Estimated by a model fitted to DFT

Crystal, Method, Remark, Work of separation [J/m²]
Y(0001)/ilmenite-type ZnTiO3(10−14) interface, ML-r2SCAN+rVV10, this method failed a lab check: a work of adhesion's change between two substrates, 2.99
orthorhombic ZrGe2(010) on monoclinic ZnAs2(100), ML-r2SCAN+rVV10, this method failed a lab check: work of separation, 1.4
rhombohedral Ti5Al2C3(0001) on hexagonal ZrNi3(0001), ML-r2SCAN+rVV10, -, 4.49
B1 NdTe(100) on trigonal TiS2(0001), ML-r2SCAN+rVV10, this method failed a lab check: work of separation, 1.24